A machine-learned model estimated all of the following values to approximate the stated functional; they are not calculations or measurements. Some random noise has been added.

Property: best-site segregation energy (interface minus semiconductor interior); system: interstitial Au located at the SiGe(001)/Au boundary (remark: an idealized interface); ML-predicted r2SCAN value: -2.4 eV.
Our ML-predicted r2SCAN estimate of the interface segregation energy (lowest-energy interface site minus semiconductor bulk site) for As substituting for Si at the plane of contact between Pd5B2 and Si(001) (remark: an idealized interface) is about -1.12 eV.
Within ML-predicted r2SCAN, the minimum segregation energy (interface minus semiconductor interior, at the most favourable site) for the CuTe (relaxed from COD 1526237)/Si(001) heterointerface hosting the Ti_i defect (remark: an idealized interface) comes to about -0.6 eV.
Using ML-predicted r2SCAN, we find that the bulk-to-interface transfer energy (dopant energy at the best interface site minus that in the semiconductor) for Mg substituting for Ge at an interface site in the PtAl2/Ge(001) stack (remark: an idealized interface) is about -1.57 eV.
Our ML-predicted r2SCAN estimate of the bulk-to-interface segregation energy for BaGe on Si(111) with the B_Si substitutional defect at the interface (remark: an idealized interface) is about -1.1 eV.
Based on ML-predicted r2SCAN, the segregation energy (minimum dopant energy over interface sites minus its energy within the semiconductor) for an interface between Re and Si(110) containing interstitial Fe (remark: an idealized interface) is estimated at -2.09 eV.
The predicted interfacial segregation energy (energy at the preferred interface site, taking the semiconductor interior as zero) for the C_Si substitutional defect in the interfacial region of ZrGe (FeB type)/Si(111) (remark: an idealized interface), using ML-predicted r2SCAN, is -1.7 eV.
The table lists the ML-predicted r2SCAN energy of segregation (dopant at the optimal interface site minus dopant in the semiconductor) for the C interstitial at an interface site in the MoAl5/Si(111) stack (remark: an idealized interface) as -3.7 eV.
The ML-predicted r2SCAN segregation energy (minimum dopant energy over interface sites minus its energy within the semiconductor) for an interstitial Li atom at the boundary between Ge(001) and a film of amorphous La2O3 (remark: an idealized interface; a learned potential made the glass) is -2.24 eV.
This section concerns As occupying one Si site at the interface that SiGe(001) forms with Yb (remark: an idealized interface), whose dopant segregation energy (positive if the dopant prefers the semiconductor interior to every interface site) in ML-predicted r2SCAN is -2.3 eV.
With the ML-predicted r2SCAN functional, the bulk-to-interface segregation energy for a substitutional Si atom at the junction of Mo8P5 and Ge(001) (remark: an idealized interface) works out to 0.08 eV.
The ML-predicted r2SCAN prediction for the segregation energy of a single H interstitial sitting between the Ru2P film and the Ge(111) surface (remark: an idealized interface) is -1.1 eV.
The ML-predicted r2SCAN data give the interfacial segregation energy for the Yb3Ge5/Ge(111) heterointerface hosting As on the Ge sublattice (remark: an idealized interface) as -1.03 eV.
Going by ML-predicted r2SCAN, the energy of segregation (dopant at the optimal interface site minus dopant in the semiconductor) for the Na interstitial placed at the amorphous Hf0.6Mg0.4O1.6-on-Si(001) interface (remark: an idealized interface; a learned potential made the glass) should be about -3.3 eV.
For a system consisting of an interface between Lu and Si(110) containing an extra Ta atom between lattice sites (remark: an idealized interface), the ML-predicted r2SCAN energy of segregation (dopant at the optimal interface site minus dopant in the semiconductor) is -3.3 eV.
ML-predicted r2SCAN predicts the interface segregation energy (referenced to the dopant inside the semiconductor, negative if the best interface site attracts it) for substitutional As at the interface of PdGe on Ge(111) (remark: an idealized interface) to be -0.9 eV.
